Predictions of a model fitted to DFT for known or invented materials (not calculations):

Calculations on a neutral B-site vacancy (V_B) in orthorhombic MoTcAlB₂ in Cmcm (boron-rich environment) with ML-DFT (r2SCAN) yield an E_f of 0.7 eV.